NbCrAl6 intermetallic in P4/mmm / ML-r2SCAN meta-GGA / SOC-corrected cohesive energy: 4.20 eV atom⁻¹